ML-r2SCAN gives TiP2TeSe5 in Cc, no. 9 a hole effective mass mp* of 1.46 m₀.
ML-r2SCAN predicts that the (100) surface plane of AlHf6N3 in P2_1/m, no. 11 has a work function Φ of 3.91 eV.
ML-r²SCANh gives Ag8ScIn7Se8S8 in C2, no. 5 an estimated band-gap energy of 1.51 eV.
ML-r2SCAN gives Mn2InFe2SnRu2 in C2/m, no. 12 an estimated band-gap energy of 0.00 eV.